Surrogate-model predictions

ML-estimated HSE06 run on monoclinic HfO2 in P21/c, Be substituting for Hf and a single Si atom replacing Hf side by side (remark: shallow levels aren't counted) finished: +1/0 charge-state transition energy above the VBM = 0.76 eV
ML-estimated HSE06 run on InGaZnO4 in P2/m, Sb on In's site next to Te on O's site, an ordered alloy (remark: shallow levels aren't counted) finished: thermodynamic charge transition level (+4/+2) from the valence band = 0.49 eV
surrogate HSE06 run on MgO in Fm-3m, interstitial Co next to interstitial N (remark: shallow levels aren't counted) finished: location of ε(0/-1) above the valence band edge = 5.91 eV
surrogate HSE06 run on wurtzite AlN, Ga in place of one Al atom next to a C atom at an interstitial site (remark: shallow levels aren't counted) finished: transition level above valence band (0/-1) = 3.63 eV
ML-HSE06 run on ZnTe in F-43m, Te monovacancy directly beside Hf at a site normally held by Zn (remark: shallow levels aren't counted) finished: transition level above valence band (+1/0) = 1.41 eV
ML-estimated HSE06 run on diamond, Ge in place of one C atom paired with interstitial O (remark: shallow levels aren't counted) finished: ε(+1/0) referenced to the valence band edge = 0.24 eV
ML-HSE06 run on tetragonal GeO2, nearest-neighbour pair of C occupying one O site and Al on the Ge sublattice (remark: shallow levels aren't counted) finished: +5/+3 thermodynamic level (from VBM) = 1.18 eV
ML-HSE06 run on Hf0.5Zr0.5O2 in hafnia's polar orthorhombic form, with Hf and Zr in alternate (001) planes, V_Hf vacancy beside a W atom occupying a Zr site (remark: shallow levels aren't counted) finished: ε(+1/-2) above the valence band maximum = 1.52 eV
ML-estimated HSE06 run on zinc-blende ZnSe, In_Zn-Ni_i pair (remark: shallow levels aren't counted) finished: +2/+1 ionization level above the VBM = 0.57 eV
ML-estimated HSE06 run on zinc-blende GaAs, empty Ga lattice site as a nearest neighbour of Na substituting for Ga (remark: shallow levels aren't counted) finished: -2/-3 charge-state transition energy above the VBM = 0.92 eV
ML-HSE06 run on 4H-SiC, nearest-neighbor pair of a V_C vacancy and Se substituting for C (remark: shallow levels aren't counted) finished: energy of the +1/0 transition above the valence band top = 1.86 eV
estimated HSE06 run on bixbyite In2O3 in Ia-3, As_In-Mo_In pair (remark: shallow levels aren't counted) finished: +3/+2 ionization level above the VBM = 1.69 eV
ML-estimated HSE06 run on cubic Sc2O3 in Ia-3, C on O's site next to Ge on Sc's site (remark: shallow levels aren't counted) finished: transition level above valence band (+5/+3) = 2.19 eV
estimated HSE06 run on h-BN in P63/mmc, one Ca atom in place of a host B atom and Be at a site normally held by B on neighbouring sites (remark: shallow levels aren't counted) finished: ε(-1/-2) referenced to the valence band edge = 3.57 eV
ML-predicted HSE06 run on monoclinic ZrO2, Ni atom at an interstitial site beside Ba in place of one Zr atom (remark: shallow levels aren't counted) finished: (+3/+2) level measured from the valence band maximum = 0.74 eV
surrogate HSE06 run on θ-Al2O3, C_Al-Ti_Al pair (remark: shallow levels aren't counted) finished: +1/0 thermodynamic level (from VBM) = 4.18 eV
ML-predicted HSE06 run on low quartz (SiO2), nearest-neighbour pair of Ca occupying one Si site and As on the Si sublattice (remark: shallow levels aren't counted) finished: -1/-3 ionization level above the VBM = 6.27 eV
ML-estimated HSE06 run on β-Si3N4, Y substituting for Si and an interstitial Fe atom on neighbouring sites (remark: shallow levels aren't counted) finished: +1/0 charge-state transition energy above the VBM = 1.34 eV
surrogate HSE06 run on bixbyite Y2O3, 1NN complex of substitutional Ca on the Y site with the As-on-Y substitution (remark: shallow levels aren't counted) finished: (+2/+1) level measured from the valence band maximum = 0.52 eV
ML-HSE06 run on monoclinic Ga2O3, Na_Ga-Si_Ga complex (remark: shallow levels aren't counted) finished: transition level above valence band (+1/0) = 0.87 eV
estimated HSE06 run on hafnon, HfSiO4, Mg_Hf substitution paired with a Mo atom occupying a Si site (remark: shallow levels aren't counted) finished: -2/-3 level, VBM-referenced = 6.46 eV
ML-HSE06 run on ceria (CeO2), Cu_Ce-Cu_i pair (remark: shallow levels aren't counted) finished: 0/-1 ionization level above the VBM = 1.88 eV
estimated HSE06 run on zinc-blende BAs, complex of a silver atom occupying a boron site and an extra, interstitial fluorine atom (remark: shallow levels aren't counted) finished: transition level above valence band (0/-1) = 0.55 eV
surrogate HSE06 run on Si2N2O in Cmc21, V_N-Li_i pair (remark: shallow levels aren't counted) finished: ε(0/-1) referenced to the valence band edge = 5.11 eV
ML-estimated HSE06 run on cuprite Cu2O, nearest-neighbour pair of interstitial Cu and the Sn_Cu substitutional defect (remark: shallow levels aren't counted) finished: +2/+1 charge-state transition energy above the VBM = 0.73 eV
surrogate HSE06 run on wurtzite GaN, first-neighbour pair formed by Re occupying one Ga site and a single P atom replacing N (remark: shallow levels aren't counted) finished: position of the 0/-1 level above the VBM = 2.99 eV
ML-estimated HSE06 run on alpha-CaF2, missing calcium atom paired with an oxygen interstitial (remark: shallow levels aren't counted) finished: energy of the +1/0 transition above the valence band top = 0.87 eV
surrogate HSE06 run on 2H-WSe2 in P63/mmc, Mn_W-N_Se pair (remark: shallow levels aren't counted) finished: transition level above valence band (0/-1) = 1.01 eV
ML-predicted HSE06 run on zinc-blende SiGe in F-43m, vacant Ge site beside Zn replacing a Ge atom, an ordered alloy (remark: shallow levels aren't counted) finished: location of ε(0/-1) above the valence band edge = 0.06 eV
ML-estimated HSE06 run on zinc-blende GaP, complex of O in place of one P atom and substitutional Sn on the Ga sublattice (remark: shallow levels aren't counted) finished: transition level above valence band (+2/0) = 0.57 eV
ML-HSE06 run on zinc-blende InP in F-43m, complex of substitutional C on the In sublattice and a Fe interstitial (remark: shallow levels aren't counted) finished: +3/+2 charge-state transition energy above the VBM = 0.18 eV